# Predictions of a model fitted to DFT (not first-principles results)

1. K₅Ho₄Si₄O₁₆F (I4̄), 300 K: ML-r²SCAN frequency at 90% cumulative lattice thermal conductivity 148 cm-1